Approximate values from a learned model for possibly hypothetical materials (not calculations).

We ran ML-r²SCAN+rVV10 on 1L MoSe2/PtTe and found that its unrelaxed interfacial cleavage energy is 0.33 J m-2.
When 1L PtTe2/As(01-12) is calculated with ML-r²SCAN+rVV10, the unrelaxed interfacial cleavage energy is 0.38 J m-2.
We ran ML-r²SCAN+rVV10 on 1L SnS2/Ag(100) and found that its unrelaxed interfacial cleavage energy is 0.94 J m-2.
We ran ML-r²SCAN+rVV10 on 1L PtS2/As(0001) and found that its unrelaxed interfacial cleavage energy is 0.28 J m-2.
We ran ML-r²SCAN+rVV10 on 1L antimonene/CoSi2(110) and found that its unrelaxed interfacial cleavage energy is 1.36 J m-2.
We ran ML-r²SCAN+rVV10 on monolayer ZrSe2 on TaSe2 and found that its unrelaxed interfacial cleavage energy is 0.26 J m-2.
We ran ML-r²SCAN+rVV10 on 1L MoSi2N4/NiSi2(110) and found that its unrelaxed interfacial cleavage energy is 0.34 J m-2.
We ran ML-r²SCAN+rVV10 on 1L WS2/Y(10-10) and found that its unrelaxed interfacial cleavage energy is 1.78 J m-2.
We ran ML-r²SCAN+rVV10 on monolayer ZrNCl on PtTe and found that its unrelaxed interfacial cleavage energy is 0.23 J m-2.
We ran ML-r²SCAN+rVV10 on 1L ZrNCl/ZrSiS and found that its unrelaxed interfacial cleavage energy is 0.24 J m-2.
When monolayer PtTe2 on NbS2 is calculated with ML-r²SCAN+rVV10, the unrelaxed interfacial cleavage energy is 0.40 J m-2.
We ran ML-r²SCAN+rVV10 on monolayer TiS3 on Au(100) and found that its unrelaxed interfacial cleavage energy is 0.71 J m-2.
We ran ML-r²SCAN+rVV10 on 1L HfS2/Mo(110) and found that its unrelaxed interfacial cleavage energy is 2.07 J m-2.
When 1L GaS/Mg(10-10) is calculated with ML-r²SCAN+rVV10, the unrelaxed interfacial cleavage energy is 0.28 J m-2.
When monolayer Bi2Te3 on TiTe2 is calculated with ML-r²SCAN+rVV10, the unrelaxed interfacial cleavage energy is 0.25 J m-2.
We ran ML-r²SCAN+rVV10 on 1L MoTe2/Al(111) and found that its unrelaxed interfacial cleavage energy is 0.43 J m-2.